Surrogate-model predictions

Calculations on tetragonal Zr2Si(211) grown on hexagonal Mo2GaC(0001) with ML-predicted r2SCAN+rVV10 yield a work of separation of 4.7 J/m². With ML-predicted r2SCAN+rVV10, we obtain for fcc Ag(100) grown on α-V3S(100) a work of separation of 2.04 J/m². With ML-predicted r2SCAN+rVV10, we obtain for D0a TaNi3(010) grown on hexagonal Ru(0001) a work of separation of 5.01 J/m². With ML-predicted r2SCAN+rVV10, we obtain for Fm-3m Co2MnAl(110) on Pnma NiGe(101) a work of separation of 3.36 J/m². Calculations on Fe(110) bonded to CeO2(111) (fluorite type) with ML-predicted r2SCAN+rVV10 (remark: this method failed a lab check: a work of adhesion's change between two substrates) yield a work of separation of 2.25 J/m². Calculations on WC-type MoP(10-10) grown on trigonal Zr5Te6(11-20) with ML-predicted r2SCAN+rVV10 yield a work of separation of 2 J/m². With ML-predicted r2SCAN+rVV10, we obtain for rhombohedral B(01-12) grown on tetragonal RbAlF4(001) a work of separation of 0.33 J/m². With ML-predicted r2SCAN+rVV10, we obtain for orthorhombic CaAg(010) grown on tetragonal MgF2(100) (remark: this method failed a lab check: work of separation) a work of separation of 0.72 J/m². With ML-predicted r2SCAN+rVV10, we obtain for tetragonal Co2B(211) grown on tetragonal TiSb2(110) a work of separation of 2.8 J/m². Calculations on rhombohedral BaTiF6(10-10) grown on cubic GeTe(111) with ML-predicted r2SCAN+rVV10 yield a work of separation of 0.29 J/m². Calculations on CuZn(110) on TiO2(101) (anatase structure) with ML-predicted r2SCAN+rVV10 (remark: this method failed a lab check: a work of adhesion's change between two substrates) yield a work of separation of 0.76 J/m². Calculations on cubic NiMnSb(111) grown on antiperovskite Ti3InN(100) with ML-predicted r2SCAN+rVV10 yield a work of separation of 3.09 J/m². Calculations on rock-salt HoS(100) grown on TiSi2(001) [Cmcm] with ML-predicted r2SCAN+rVV10 yield a work of separation of 1.49 J/m². With ML-predicted r2SCAN+rVV10, we obtain for hexagonal TaSi2(10-10) grown on hexagonal Nd(0001) a work of separation of 3.11 J/m². With ML-predicted r2SCAN+rVV10, we obtain for tetragonal MoSi2(001) grown on tetragonal Hf2Si(101) a work of separation of 3.78 J/m². With ML-predicted r2SCAN+rVV10, we obtain for tetragonal Hf2Ge(101) grown on orthorhombic Pd7Se4(100) a work of separation of 3.29 J/m². Calculations on C15 MgCu2(110) grown on cubic LiBr(100) with ML-predicted r2SCAN+rVV10 (remark: this method failed a lab check: work of separation) yield a work of separation of 0.53 J/m². With ML-predicted r2SCAN+rVV10, we obtain for defect chalcopyrite ZnIn2Se4(100) grown on rock-salt KH(100) a work of separation of 0.21 J/m². Calculations on orthorhombic Pt3Ge2(001) grown on hexagonal Re(0001) with ML-predicted r2SCAN+rVV10 yield a work of separation of 3.04 J/m². With ML-predicted r2SCAN+rVV10, we obtain for hexagonal Hf(10-11) grown on monoclinic NbSb2(10-1) a work of separation of 2.56 J/m². Calculations on tetragonal Sn(101) grown on B2 HoRh(110) with ML-predicted r2SCAN+rVV10 yield a work of separation of 2.25 J/m². With ML-predicted r2SCAN+rVV10, we obtain for I41md NbP(001) on P63/mmc Dy(10-11) a work of separation of 3.45 J/m². Calculations on orthorhombic Cr3C2(001) grown on C15 HfMo2(100) with ML-predicted r2SCAN+rVV10 yield a work of separation of 5.51 J/m². Calculations on tetragonal Sn(110) grown on tetragonal Zr2Ni(211) with ML-predicted r2SCAN+rVV10 yield a work of separation of 2.73 J/m².